ML-r²SCAN+rVV10 predicts that monolayer MoSe2 on ZrSiSe has an unrelaxed work of separation W_sep of 0.29 J m⁻².